Estimates from a network trained on simulations for known or invented materials:

We ran ML-r2SCAN+rVV10 with HSE06 band edges on the tetragonal RuIn3(101)/cubic Si(100) interface and found that its valence band offset (RuIn3 relative to Si) is 0.18 eV. When the K4I3Br(001) surface (space group Cm) is calculated with ML-DFT-r2SCAN, the surface energy σ is 0.11 J/m^2. We ran ML-DFT-r2SCAN on HfBeP (space group P63/mmc) and found that its intrinsic resistivity at 300 K is 19.8 uOhm cm. We ran ML-DFT-r2SCAN on Co2PdSn4 (space group Fd-3m) and found that its intrinsic resistivity at 300 K is 23.2 uOhm cm. When LiTlSnSe2 (space group C2/m) is calculated with ML-r2SCAN+rVV10, the shear modulus μ is 12.3 GPa. When B on Si's site in Bi2SiO5 (space group Cmc21) is calculated with ML-r2SCAN with HSE06 band edges (remark: further charges may be stable), the ε(0/1-) − E_v is 0.81 eV. We ran ML-DFT-r2SCAN on the (015) surface of Mg3SeO2 (space group Immm) (from the bulk band edges) and found that its IP is 4.79 eV. We ran ML-DFT-r2SCAN on Zn2GeSiP4 (space group I-4) (remark: without LO-TO splitting) and found that its top zone-centre optical mode is 472 1/cm. When S_{O} in potassium metatitanate (space group Cmcm) is calculated with ML-r2SCAN with HSE06 band edges (remark: further charges may be stable), the ε(1+/0) − E_v is 1.19 eV. We ran ML-DFT-r2SCAN on ZrGe on InAlAs2(110) and found that its interface energy is 0.66 J/m^2. We ran ML-DFT-r2SCAN on amorphous Co63Fe16B21 (remark: a learned potential made the glass) and found that its formation energy relative to the pure elements is 0.01 eV atom⁻¹. We ran ML-DFT-r2SCAN on Au3Tc on amorphous SiO2 (remark: a learned potential made the glass) and found that its unrelaxed interfacial separation energy per unit area is 0.10 J/m^2. When Ag(001) on a MgF2(101) substrate is calculated with ML-r2SCAN+rVV10 (remark: this method failed a lab check), the work of separation W_sep is 0.46 J/m^2. When bilayer ReTeS is calculated with ML-r2SCAN+rVV10 (remark: this method failed a lab check), the ideal work of separation is 0.334 J/m^2. We ran ML-r2SCAN+rVV10 on fluorite-type NiSi2(110) on top of trigonal Ti6O(10-10) (remark: this method failed a lab check) and found that its work of separation W_sep is 3.81 J/m^2. When the amorphous Dy0.9Al0.1O1.09N0.27/GaN insulator-semiconductor interface is calculated with ML-r2SCAN with hybrid band edges (remark: a learned potential made the glass; this method failed a lab check; 4f levels left out), the CBO (Dy0.9Al0.1O1.09N0.27 relative to GaN) is 1.14 eV. When Al(111) on a Hf-terminated SrHfO3(010) substrate is calculated with ML-r2SCAN+rVV10 with HSE06 band edges, the electron Schottky barrier is 1.73 eV. When MnVO4·H2O (space group C2/c) is calculated with ML-r2SCAN+U, the effective mass of a hole (m*_h) is 5.3 m_e. When the SmBiFe2O6(10-1) surface (space group Pm) is calculated with ML-DFT-r2SCAN (remark: 4f levels left out), the IP is 5.14 eV. We ran ML-DFT-r2SCAN on glassy 66.3TiO2-12.4Al2O3-21.3SiO2 (mol%) (remark: a learned potential made the glass) and found that its energy of formation (E_form) is -2.95 eV atom⁻¹. When the (20-1) surface of La2Ge2ON4 (space group P21) is calculated with ML-DFT-PBEsol, the IP is 4.13 eV. When Na2Gd2Sb3Se6Cl14 (space group P-1) is calculated with ML-DFT-HSE06, the high-frequency relative permittivity is 4.10. We ran ML-r2SCAN with HSE06 band edges on H_{i} in Cs6Sr2CdSbP3 (space group R-3m) (growth conditions giving the lowest defect formation energy) (remark: further charges may be stable) and found that its defect formation energy with E_F halfway between the VBM and CBM is 0.65 eV. We ran ML-HSE06 with spin–orbit coupling on the InxAl1−xSb (x = 0.375)–InxGa1−xSb (x = 0.5625) heterointerface, (110) orientation, at the in-plane lattice constant of AlSb (remark: this method failed a lab check) and found that its valence band offset (In0.375Al0.625Sb relative to In0.5625Ga0.4375Sb) is -0.32 eV.